# Properties predicted by machine learning for real and hypothetical materials

compound	space group	system	theory	remark	result
glassy SiO₂-Al₂O₃-SrO (molar ratio 74.7:9.9:15.4)	-	-	ML-r2SCAN+rVV10	a learned potential made the glass	Young's modulus 68 GPa
PbHf0.75Sn0.25O3/Sr0.5Ca0.5HfO3 on LaInO3(001)	-	-	an ML model of a dielectric-dependent hybrid + spin-orbit coupling	this method failed a lab check	electron barrier from the first layer into the second 1.93 eV
amorphous Ge25Si10Te65	-	-	ML-r2SCAN+D3	a learned potential made the glass	formation energy 0.05 eV/atom
P63/mmc AgCoO2(0001) on F-43m ZnS(110)	-	-	ML-r2SCAN+rVV10	this method failed a lab check	work of separation 1.13 J/m²
amorphous Ge14Sb15Se71	-	-	ML-r2SCAN+rVV10	a learned potential made the glass	density 4.58 g/cm³
NiAsTe₄	P2/m	-	ML-r2SCAN+rVV10	-	bulk modulus 43.4 GPa
InAs0.8125P0.1875/AlAs on In0.49Ga0.51As(110)	-	-	ML-HSE06 + spin-orbit coupling	this method failed a lab check	hole barrier from the first layer into the second 0.54 eV
MoN₂ (molybdenum dinitride)	P-6m2	point defect C_N	an ML model of the study of a defect (r2SCAN, against HSE06's band edges)	further charges may be stable	defect's formation energy in mid-gap, under the growth that favours it 0.69 eV
Al₂CuAgTe₄	I-42m	-	ML-DFT-r2SCAN	-	electronic permittivity 8.3
Se	P3121	F on Se's site	ML-r2SCAN+rVV10 with HSE06 band edges	further charges may be stable	transition level above valence band (0/-1) 0.78 eV
Ti₅As₃	P6₃/mcm	(11-22) facet	ML-RPBE	-	adsorption energy of CO by RPBE -2.20 eV
melt-quenched amorphous Ni₄₂W₃₁Zr₂₇	-	-	ML-DFT-r2SCAN	a learned potential made the glass	density 11.50 g/cm³
SnTeS₃ (2L)	-	-	ML-r2SCAN+rVV10	this method failed a lab check	work of separation 0.290 J/m²
ZnNi₂Mo	P4/mmm	point defect V_Zn (q = 0), Zn-rich chemical potentials	ML-DFT-r2SCAN	-	formation energy 2.06 eV
WN(10-10)/ZnIn₂Se₄(100) Schottky contact	-	-	ML-r2SCAN+rVV10 with HSE06 band edges	this method failed a lab check	electron barrier 0.13 eV
polar orthorhombic ZrO₂(110) on a RbHoSe₂(0001) substrate, fit 2	-	-	ML-r2SCAN+rVV10 with HSE06 band edges	4f levels left out	valence offset (film less substrate) -4.22 eV